Estimates from a network trained on simulations for real and hypothetical materials (not calculations)

FrBiGeTe3 (P-3c1, #165)
functional: ML-r2SCAN+rVV10
predicted minimum direct band gap: 1.16 eV

CaPa2SnO7 (P21)
functional: ML-r2SCAN+rVV10
predicted minimum direct band gap: 1.94 eV

CsYFeSe3 (Cmcm, #63)
functional: ML-hybrid DFT (HSE06)
predicted minimum direct band gap: 1.96 eV

Ba6Sc2Al4S15 (P2/c)
functional: ML-DFT (r2SCAN)
predicted minimum direct band gap: 2.74 eV

ZnCdF4 (Cmmm)
functional: ML-r2SCAN+U
predicted minimum direct band gap: 3.88 eV

C16H12Se5 (P-1, #2)
functional: ML-r2SCAN+rVV10
predicted minimum direct band gap: 1.96 eV

NaCrB2O5(OH) (P-1, #2)
functional: ML-r2SCAN+U
predicted minimum direct band gap: 0.72 eV

SrMgMnS3 (Cmcm, #63)
functional: ML-DFT (r2SCAN)
predicted minimum direct band gap: 2.29 eV

K7ZrZn10Ag7S19 (P21, #4)
functional: ML-hybrid DFT (HSE06)
predicted minimum direct band gap: 2.76 eV

AlSCl7 (Pc, #7)
functional: ML-hybrid DFT (HSE06)
predicted minimum direct band gap: 4.08 eV

RhPO4 (C2/m, #12)
functional: ML-DFT (r2SCAN)
predicted minimum direct band gap: 1.47 eV

MgPtP2S7 (Imma, #74)
functional: ML-DFT (r2SCAN)
predicted minimum direct band gap: 1.46 eV

Y4Mg3Cd2Ga6Te20 (P2/c)
functional: ML-hybrid DFT (HSE06)
predicted minimum direct band gap: 1.31 eV

Tl2YPuS4 (P2/m)
functional: ML-hybrid DFT (HSE06)
predicted minimum direct band gap: 2.23 eV

Ca6HfO8 (Fm-3m, #225)
functional: ML-r2SCAN+rVV10
predicted minimum direct band gap: 4.82 eV

Rb2Pt3S4 (Fmmm, #69)
functional: ML-hybrid DFT (HSE06)
predicted minimum direct band gap: 2.48 eV